Surrogate-model predictions

At the estimated r2SCAN+rVV10 level, monoclinic molybdenum dioxide (010) with a platinum(111) overlayer shows a work of separation of 1.9 J/m².
According to estimated r2SCAN+rVV10, silver aluminum sulfide (110) with a MnIr(112) overlayer (remark: this method failed a lab check: work of separation) has a work of separation of 2 J/m².
At the estimated r2SCAN+rVV10 level, La₄Ti₃O₁₂(0001) with a niobium disilicide (0001) overlayer (remark: this method failed a lab check: work of separation) shows a work of separation of 1.1 J/m².
According to estimated r2SCAN+rVV10, tin(100) with an YMg(110) overlayer has a work of separation of 2.1 J/m².
At the estimated r2SCAN+rVV10 level, lanthanum oxyselenide (0001) with a dysprosium dihydride (110) overlayer (remark: this method failed a lab check: work of separation) shows a work of separation of 0.9 J/m².
According to estimated r2SCAN+rVV10, AuSn(101̄0) with a thorium monophosphide (100) overlayer has a work of separation of 1.4 J/m².
According to estimated r2SCAN+rVV10, Ti₃AlN(100) with an yttrium sesquicarbide (100) overlayer has a work of separation of 2.5 J/m².
At the estimated r2SCAN+rVV10 level, strontium yttrium oxide (101) with a germanium(111) overlayer shows a work of separation of 1.3 J/m².
At the estimated r2SCAN+rVV10 level, zinc telluride (110) with a LaZn(110) overlayer (remark: this method failed a lab check: work of separation) shows a work of separation of 1.3 J/m².
At the estimated r2SCAN+rVV10 level, DyNiSb(100) with a trinickel phosphide (110) overlayer (remark: this method failed a lab check: work of separation) shows a work of separation of 2.4 J/m².
At the estimated r2SCAN+rVV10 level, niobium disilicide (0001) with an YZn(111) overlayer shows a work of separation of 3.2 J/m².
At the estimated r2SCAN+rVV10 level, dicalcium germanide (011) with a copper(110) overlayer (remark: this method failed a lab check: work of separation) shows a work of separation of 2.1 J/m².
According to estimated r2SCAN+rVV10, zirconium ditelluride (0001) with an yttrium diboride (101̄0) overlayer has a work of separation of 1.7 J/m².
According to estimated r2SCAN+rVV10, cobalt(0001) in contact with germanium dioxide (0001) (quartz type) (remark: this method failed a lab check: a work of adhesion's change between two substrates) has a work of separation of 0.3 J/m².
According to estimated r2SCAN+rVV10, Cmcm Zr3AlN(001) on P-4m2 InGaAs2(112) [zincblende (110)] (remark: this method failed a lab check: work of separation) has a work of separation of 2 J/m².
According to estimated r2SCAN+rVV10, strontium dialuminate (110) with an osmium(101̄1) overlayer (remark: this method failed a lab check: work of separation) has a work of separation of 1.9 J/m².
According to estimated r2SCAN+rVV10, iridium trifluoride (101̄1) with a sodium hydride (100) overlayer has a work of separation of 2.4 J/m².
According to estimated r2SCAN+rVV10, potassium zinc fluoride (110) with a Pd₄Se(100) overlayer (remark: this method failed a lab check: work of separation) has a work of separation of 0.6 J/m².
At the estimated r2SCAN+rVV10 level, silver gallium sulfide (103) with a scandium monogermanide (111) overlayer (remark: this method failed a lab check: work of separation) shows a work of separation of 1.5 J/m².
According to estimated r2SCAN+rVV10, I4/m Nb5Se4(110) on Fm-3m KBr(110) (remark: this method failed a lab check: work of separation) has a work of separation of 0.3 J/m².
According to estimated r2SCAN+rVV10, titanium disilicide (021) [Cmcm] with a silver(111) overlayer has a work of separation of 2 J/m².
According to estimated r2SCAN+rVV10, 4H silicon carbide (0001)B with a scandium chloride (0001) overlayer has a work of separation of 0.4 J/m².
At the estimated r2SCAN+rVV10 level, hafnium(101̄1) with a silver(110) overlayer shows a work of separation of 3 J/m².
At the estimated r2SCAN+rVV10 level, P-1 CaGe2O5(010) on R-3m NaHoS2(0001) shows a work of separation of 0.5 J/m².